- HAuGa2O4 (space group P-1, triclinic), at 300 kelvin: ML-r²SCAN κph 11.4 W/mK
- Nb2Tl3BiB8 (space group Immm, orthorhombic): ML-r²SCAN ωp,max 4.64 eV
- Y3AsS6 (space group Cmc2_1, orthorhombic): ML-r²SCAN transverse speed of sound 2.55 km/s
- Zr4Cu3Ga (space group Pmm2, orthorhombic): ML-r²SCAN spin polarisation of the current 2 %
- Mg3O2(SO4) (space group P3_1, trigonal): ML-r²SCAN ab-plane hole mass 12.5 m0
- Zr4NiIn3 (space group I4/mmm, tetragonal): ML-r²SCAN spectral width of the hyperbolic regime 0.000 eV
- melt-quenched amorphous SiBON (38.5 at.% Si, 3.3 at.% B, 10.5 at.% O and 47.7 at.% N): ML-r²SCAN+rVV10 (remark: a learned potential made the glass) average cation CN 3.94
- Sr9Sc2O12 (space group Cmcm): ML-HSE ρ_calc 4.74 g/cm3